Formula	Symmetry	Case	Method	Result
Cd2BiInO6	P21/c	-	ML-r²SCAN	c_v at 298 K 0.319 J/(g K)
Cs2PdI2Br4	P-43m	-	ML-HSE06	predicted smallest same-k valence-to-conduction gap with SOC 0.92 eV
BaCa3O4	P-62c	T = 300 K	ML-r²SCAN	median phonon scattering time for heat-carrying modes 5.0 ps
Nd3AlP4Ru	I4mm	-	ML-r²SCAN	electronic DOS g(E_F) 0.323 per eV per atom
Cu3VTe4	P-43m	neutral Cu vacancy defect	ML-r²SCAN+rVV10	change in net spin moment caused by a single vacancy -0.001 μB
Pu3PCl12OF12	I4/m	-	ML-r²SCAN+rVV10	m_h* (∥ c) 9.2 m_e
La12Ni5Si	Immm	-	ML-r²SCAN	electronic DOS g(E_F) 0.93 per eV per atom
Ta2GeAl	P63/mmc	-	ML-r²SCAN	bare intraband plasma frequency ħω_p 4.29 eV